* tetragonal ordered Li2Se0.5S0.5 (1 0 1) (P4/mmm): ML-r²SCAN+rVV10 ionization energy 4.6 eV
* HgZn4SeS4 (I-4), (121) surface: ML-r²SCAN+rVV10 ionization energy 6.2 eV
* rhombohedral RbMnTlF4 (2-1-16) (R3): ML-r2SCAN ionization energy 4.4 eV
* BiSbO3 (P-3c1), (01-12) surface: ML-r²SCAN+rVV10 ionization energy 5.1 eV
* monoclinic CaGa(HPO4)(PO4)·2H2O (1 0 -2) (P21): ML-r²SCAN+rVV10 ionization energy 7.1 eV
* monoclinic silver tantalate (0 0 1) (C2/m): ML-r2SCAN ionization energy 5.8 eV
* Rb6Mn3Ni9Te3O32 (P-1), (001) surface: ML-r2SCAN ionization energy 3.1 eV
* triclinic SrMgV2O7 (0 1 0) (P-1): ML-r2SCAN ionization energy 7.3 eV